Properties predicted by machine learning for real and hypothetical materials

Task: estimate the ML-r²SCAN+rVV10 result for CsI (10-10) in No. 164 (from the bulk band edges).
Answer: IP 5.44 eV

Q: What does ML-HSE06 give for double perovskite TaGaSr2O6 (111) in No. 225 (from the bulk band edges)?
A: The IP is 5.58 eV.

Task: estimate the ML-HSE06 result for BaSiN2 (310) in No. 64 (from the bulk band edges).
Answer: IP 4.03 eV

Q: What does ML-r2SCAN give for the (116) surface of Sr2CuO2F2 in I4/mmm (from the bulk band edges)?
A: The IP is 3.86 eV.

Task: estimate the ML-r²SCAN+rVV10 result for CuRbBr3 (011) in No. 20 (from the bulk band edges).
Answer: IP 6.35 eV

Task: estimate the ML-HSE06 result for Sc4SeO5 (100) in No. 12 (from the bulk band edges).
Answer: IP 5.56 eV

Task: estimate the ML-HSE06 result for the (001) surface of CdZnTe2 in I-42d (from the bulk band edges).
Answer: IP 5.51 eV

Task: estimate the ML-HSE06 result for Ga2GeB2O8 (100) in No. 14 (from the bulk band edges).
Answer: IP 9.67 eV

Task: estimate the ML-r²SCAN+rVV10 result for Sr3Ge2Sb4 (001) in No. 14 (from the bulk band edges).
Answer: IP 4.07 eV

Q: What does ML-HSE06 give for the (021) surface of N12H10MgO5S in C2/c (from the bulk band edges)?
A: The IP is 7.30 eV.

Task: estimate the ML-HSE06 result for the (10-11) surface of Ag2Ca2SeO6 in R32 (from the bulk band edges).
Answer: IP 5.32 eV

Q: What does ML-HSE06 give for the (010) surface of LaVO4 in P21/c (from the bulk band edges)?
A: The IP is 8.42 eV.

Task: estimate the ML-r²SCAN+rVV10 result for the (110) surface of Rb2HgGeTe4 in I-42m (from the bulk band edges).
Answer: IP 3.26 eV

Task: estimate the ML-HSE06 result for Sr2CuP2O8 (20-1) in No. 12 (from the bulk band edges).
Answer: IP 6.06 eV

Q: What does ML-r2SCAN give for Ca2SrAs2 (100) in No. 139 (from the bulk band edges)?
A: The IP is 3.56 eV.

Q: What does ML-r2SCAN give for Al2CsI6F (100) in No. 1 (from the bulk band edges)?
A: The IP is 6.74 eV.